Machine-learning estimates for real and hypothetical materials (not simulated directly):

When melt-quenched amorphous (SrO)0.56(SiO2)0.341(Al2O3)0.099 is calculated with ML-r2SCAN meta-GGA (remark: a learned potential made the glass), the static dielectric constant is 9.9.
We ran ML-r2SCAN meta-GGA on La4Ti5Te3O24 (P1) and found that its bulk modulus is 111 GPa.
We ran ML-r2SCAN meta-GGA on melt-quenched amorphous Ge24S76 (remark: a learned potential made the glass) and found that its static dielectric constant is 5.38.
When P-31m Ta2N(10-10) on F-43m ZrCoBi(110) is calculated with ML-r²SCAN+rVV10 with HSE06 band edges (remark: this method failed a lab check), the electron barrier is 0.58 eV.
We ran ML-r²SCAN with HSE06 band edges on TiZn3 on a diamond(100) substrate (remark: this method failed a lab check) and found that its electron barrier is 3.98 eV.
When bilayer InSiSe3 is calculated with ML-r²SCAN+rVV10 (remark: this method failed a lab check), the work of separation is 0.251 J/m².
We ran ML-r²SCAN+rVV10 on the Y2Cd3 (001) surface (I4/mmm) and found that its work function is 3.50 eV.
We ran ML-HSE06 hybrid DFT on BaGe2S5 (Fd-3m) and found that its electronic permittivity is 4.62.
We ran ML-r2SCAN meta-GGA on Ag2HfSn (I4/mmm) and found that its formation energy is -0.05 eV/atom.
When the P vacancy (VP) in Mg2GeSiP4 (I-4) is calculated with ML-HSE06 hybrid DFT (remark: further charges may be stable), the transition level above valence band (+1/0) is 1.04 eV.
We ran ML-r2SCAN meta-GGA on AlZr3CaSiSe3 (Pmn21) and found that its formation energy is -1.35 eV/atom.
We ran ML-r²SCAN+rVV10 with HSE06 band edges on rhombohedral CaGa2As2(10-14) with a CdI2-type PdTe2(0001) overlayer (remark: this method failed a lab check) and found that its electron barrier is 0.87 eV.